Crystal & Theory & Remark & Result \\
\hline
P3̄c1 Mg₄Ta₂O₉(0001) with a P3̄m1 SrMg₂N₂(101̄1) overlayer & ML-r²SCAN+rVV10 with HSE06 band edges & - & hole barrier from SrMg₂N₂ into Mg₄Ta₂O₉ 3.67 eV \\
Pnma lanthanum indate (100) with a F4̄3m indium arsenide (110) overlayer & ML-r²SCAN+rVV10 with HSE06 band edges & - & hole barrier from InAs into LaInO₃ 2.41 eV \\
R3̄m KNdS₂(0001) with a Cmcm strontium pyrotantalate (010) overlayer, coincidence cell 3 & ML-r²SCAN+rVV10 with HSE06 band edges & 4f levels left out & hole barrier from Sr₂Ta₂O₇ into KNdS₂ -3.02 eV \\
P3̄m1 barium magnesium niobate (0001) with a Fd3̄m silicon(100) overlayer & ML-r²SCAN+rVV10 with HSE06 band edges & - & hole barrier from Si into Ba₃MgNb₂O₉ 3.16 eV \\
Immm LiC(101) with a F4̄3m NbRuSb(110) overlayer & ML-r²SCAN+rVV10 with HSE06 band edges & - & hole barrier from NbRuSb into LiC 3.46 eV \\
P63mc GaN(10-10) on Fddd RuAl2(101) & ML-r²SCAN+rVV10 with HSE06 band edges & - & hole barrier from GaN into RuAl₂ -2.45 eV \\
Cmcm yttrium borate (100) with a F4̄3m TbNiSb(110) overlayer, coincidence cell 2 & ML-r²SCAN+rVV10 with HSE06 band edges & 4f levels left out & hole barrier from TbNiSb into YBO₃ 4.32 eV \\
Pnma PbBr2(001) on Pnma Ca2Si(011), fit 3 & ML-r²SCAN+rVV10 with HSE06 band edges & - & hole barrier from PbBr₂ into Ca₂Si -3.12 eV \\
R3̄m RbSmS₂(0001) with a P6₃/mmc tungsten disulfide (0001) overlayer, coincidence cell 2 & ML-r²SCAN+rVV10 with HSE06 band edges & 4f levels left out & hole barrier from WS₂ into RbSmS₂ -0.81 eV \\
Fd3̄m carbon(111) with a R3m potassium nitrate (112̄0) overlayer & ML-r²SCAN+rVV10 with HSE06 band edges & - & hole barrier from KNO₃ into C -1.40 eV \\
Fd3̄m silicon(111) with an Imma magnesium heptaboride (001) overlayer & ML-r²SCAN+rVV10 with HSE06 band edges & - & hole barrier from MgB₇ into Si -0.70 eV \\
P4/nmm Bi2OS2(001) on F-43m BP(111)B & ML-r²SCAN+rVV10 with HSE06 band edges & - & hole barrier from Bi₂OS₂ into BP -0.75 eV \\